Properties predicted by machine learning for possibly hypothetical materials

According to ML-r2SCAN meta-GGA, hexagonal Ag3Pd2RuZr3 in P-62m, #189 has a states at the Fermi level of 0.605 per eV per atom.
According to ML-r2SCAN meta-GGA, hexagonal GaV4MgC2 in P-6m2, #187 has a states at the Fermi level of 0.548 per eV per atom.
At the ML-r2SCAN meta-GGA level, orthorhombic PtRh4La2Si4 in Fmmm, #69 shows a states at the Fermi level of 0.452 per eV per atom.
According to ML-r2SCAN meta-GGA, monoclinic In2Au2Pd in C2/c, #15 has a states at the Fermi level of 0.302 per eV per atom.
According to ML-r2SCAN meta-GGA, tetragonal Au4PtZn2YCa in I-4m2, #119 has a states at the Fermi level of 0.391 per eV per atom.
According to ML-r2SCAN meta-GGA, orthorhombic Rh6Au5La in Cmmm, #65 has a states at the Fermi level of 0.86 per eV per atom.
At the ML-r2SCAN meta-GGA level, orthorhombic Ni2RuPt in Cmcm, #63 shows a states at the Fermi level of 1.05 per eV per atom.
According to ML-r2SCAN meta-GGA, monoclinic Zn2Ir8Mn in C2/m, #12 has a states at the Fermi level of 0.697 per eV per atom.
At the ML-r2SCAN meta-GGA level, orthorhombic Pt6Ag6La in Cmm2, #35 shows a states at the Fermi level of 0.386 per eV per atom.
At the ML-r2SCAN meta-GGA level, ScZr9In2 in P4/mmm shows a states at the Fermi level of 0.97 per eV per atom.
According to ML-r2SCAN meta-GGA, TiY2Pt2 in P4/mbm has a states at the Fermi level of 0.87 per eV per atom.
At the ML-r2SCAN meta-GGA level, monoclinic Pd2Mn3Mg45Y3Ba4 in P2, #3 shows a states at the Fermi level of 0.518 per eV per atom.